Estimated by a model fitted to DFT

P42/nmc ZrO2(101) on F-43m BN(110); ML-estimated r²SCAN+rVV10; interface separation energy: 1.44 J m⁻²
NiTe₂ (0001) (P3̄m1)/MoS₂ (0001) (R3m) stack; ML-estimated r²SCAN+rVV10 (remark: this method failed a lab check: work of separation); interface separation energy: 0.32 J m⁻²
Ta₃AlC₂ (0001) (P6₃/mmc)/LuIr₂ (111) (Fd3̄m) stack; ML-estimated r²SCAN+rVV10; interface separation energy: 5.92 J m⁻²
Ru (0001) (P6₃/mmc)/ScAuSn (100) (F4̄3m) stack; ML-estimated r²SCAN+rVV10 (remark: this method failed a lab check: work of separation); interface separation energy: 3.07 J m⁻²